Rough figures, taken from calculations and perturbed at random

[approximate HSE06] silicon, one Ni atom in an interstitial position adjacent to a single Ga atom replacing Si: binding energy with the Fermi level at the conduction band's bottom = 0.11 eV
[approximate HSE06] diamond (C), Al_C substitutional defect immediately neighbouring the Al-on-C substitution: binding energy of the pair in charge state -2 = -3.87 eV
[approximate HSE06] monoclinic HfO2, La-on-Hf substitution and substitutional In on the Hf site side by side (remark: the host may rearrange around In_Hf–La_Hf(+1); a lower state of In_Hf–La_Hf(+1) may be missing; the host may rearrange around In_Hf(+1)): stabilization energy of the pair in In_Hf(+1) + La_Hf(0) → In_Hf–La_Hf(+1) = 1.42 eV
[approximate HSE06] α-Al2O3, Zr_Al substitutional defect as a nearest neighbour of the Mg-on-Al substitution: binding energy (positive if they attract) (between neutral defects) = 6.05 eV